Calculated results with some random noise added

We ran approximate hybrid DFT (HSE06) on the vacancy-carbon pair (VO–CO) in α-Al2O3 [#167] (remark: C_O–v_O(+5) can rearrange into a lower defect; C_O–v_O(+5) may not be converged) and found that its binding energy Eb (energy cost of separating the pair) for C_O^3+ + V_O^2+ → (C_O–V_O)^5+ is -1.25 eV.
We ran approximate hybrid DFT (HSE06) on the tungsten-sulfur pair (WHf–SO) in monoclinic HfO2 [#14] (remark: a level of S_O–W_Hf may be missing) and found that its binding energy Eb (energy cost of separating the pair) for S_O^0 + W_Hf^0 → (S_O–W_Hf)^0 is 0.58 eV.
When the fluorine-beryllium pair (F_i–Be_Si) in 4H-SiC [#186] is calculated with approximate hybrid DFT (HSE06) (remark: Be_Si–F_i can rearrange into a lower defect), the binding energy Eb (energy cost of separating the pair) for neutral defects is 4.21 eV.
When the hydrogen-manganese pair (H_i–Mn_Ga) in wurtzite GaN [#186] is calculated with approximate hybrid DFT (HSE06), the binding energy Eb (energy cost of separating the pair) for Mn_Ga^- + H_i^+ → (Mn_Ga–H_i)^0 is 1.32 eV.
We ran approximate hybrid DFT (HSE06) on the tellurium-nitrogen pair (TeSi–NSi) in diamond cubic Si [#227] and found that its binding energy Eb (energy cost of separating the pair) for neutral defects is 2.11 eV.
When W on Hf's site next to a vacancy of Zr in HfZrO4 [Pc] (an ordered alloy) is calculated with approximate hybrid DFT (HSE06) (remark: v_Zr(0) can rearrange into a lower defect; the host may rearrange around v_Zr(0); v_Zr can rearrange into a lower defect; a level of W_Hf–v_Zr may be missing), the binding energy Eb (energy cost of separating the pair) for neutral defects is 3.99 eV.
When the hydrogen-vacancy pair (H_i–V_Zr) in baddeleyite (ZrO2) is calculated with approximate hybrid DFT (HSE06) (remark: v_Zr can rearrange into a lower defect), the binding energy Eb (energy cost of separating the pair) for EF at the CBM is -0.13 eV.
We ran approximate hybrid DFT (HSE06) on the nitrogen-copper pair (NAs–CuGa) in zinc-blende GaAs [#216] and found that its binding energy Eb (energy cost of separating the pair) for neutral defects is 0.39 eV.